crystal  symmetry  theory  imaginary dielectric function ε_2 (interband only) at 0.75 eV
Sm2CrSiAg2Ge3  P4/mmm  ML-DFT (r2SCAN)  30
Sr₂HfIn₃Ir₂Rh  Cmmm, no. 65  ML-DFT (r2SCAN)  41
LaAlCo  Pnma, no. 62  ML-DFT (r2SCAN)  37
Sr₂TiIrO₆  Fm3̄m, no. 225  ML-DFT (r2SCAN)  0.11
Cs₂Hf₂Be₂Sb₅As  P6̄m2, no. 187  ML-r2SCAN+rVV10  8
Sc₆BiP₂Te₃  C2/m, no. 12  ML-DFT (r2SCAN)  11
Zr₃Ti₃Al₄Ga₄Au₄  R3̄m, no. 166  ML-DFT (r2SCAN)  35
Ba₂Mg  R3̄m, no. 166  ML-DFT (r2SCAN)  34
Mg2Zn4Cr5Ga3Co6  P4/mmm  ML-DFT (r2SCAN)  29
CaIn₅Al  P4/mmm, no. 123  ML-DFT (r2SCAN)  61
Ba4GeSb  Pnma  ML-DFT (r2SCAN)  6
Zr4FeRuC2  P31m  ML-DFT (r2SCAN)  44
Ba2YCu2  P4/mbm  ML-DFT (r2SCAN)  45
La₂ZnIn₄  P4̄m2, no. 115  ML-r2SCAN+rVV10  39
Sc₈Ge₅P  I4̄, no. 82  ML-DFT (r2SCAN)  21
Ti₄ZrGeN₂  P6̄m2, no. 187  ML-DFT (r2SCAN)  44